# Neural-network predictions

compound  symmetry  theory  estimated band gap [eV]
Gd2C3O9  Pm-3n  ML-hybrid DFT (HSE06)  6.71
Ga₄GeSiAs₄  R3m, No. 160  ML-hybrid DFT (HSE06)  1.28
NiTl₂O₄  P6̄2c, No. 190  ML-hybrid DFT (HSE06)  0.43
Sc3GaO  P63/mmc  ML-hybrid DFT (HSE06)  0.00
Sn₂H₉AsN₄O₄S  P1̄, No. 2  ML-hybrid DFT (HSE06)  3.86
BaSc₄Si₃O₁₃  P6₃, No. 173  ML-hybrid DFT (HSE06)  6.05
Nb₃In₁₃Te₆S₁₈  P1, No. 1  ML-hybrid DFT (HSE06)  1.08
BaCdAsF  P4/nmm, No. 129  ML-DD-r2SCANH with spin-orbit coupling  1.72
CsRb₂Au₃  R3, No. 146  ML-hybrid DFT (HSE06)  1.55
CsPa(NbO₄)₂  P3̄m1, No. 164  ML-hybrid DFT (HSE06)  5.23
BiZnAlSe₄  P4/nnc, No. 126  ML-hybrid DFT (HSE06)  1.84
Rb2RaOsO6  P21/c  ML-hybrid DFT (HSE06)  2.29
As₁₆Se₃₁  P1, No. 1  ML-hybrid DFT (HSE06)  1.39
Hf9SnC5O29  Cm  ML-G0W0 with spin-orbit coupling  5.61
Mg₁₄Al₃Cu₁₁O₂₄  Cm, No. 8  an ML model of an optimally tuned hybrid  3.51
Rb₂PaNpTe₄  P2/m, No. 10  ML-hybrid DFT (HSE06)  0.00
Ca₁₅Bi₃₂SnO₆₄  C2/m, No. 12  ML-hybrid DFT (HSE06)  1.56
BiNb2O6  C2/m  ML-hybrid DFT (HSE06)  0.00
Mg₂Re₂Te₅  R3̄, No. 148  ML-hybrid DFT (HSE06)  1.23
NaSc₃S₄  P6₃mc, No. 186  ML-hybrid DFT (HSE06)  0.00
YN  Fm-3m  ML-hybrid DFT (HSE06)  1.03
Fe3Mg2  Cmcm  ML-hybrid DFT (HSE06)  0.00
Sn₁₆Se₁₂S₃  P4/nmm, No. 129  ML-hybrid DFT (HSE06)  0.00
GaB₂MoRhO₉  P1̄, No. 2  ML-hybrid DFT (HSE06)  2.22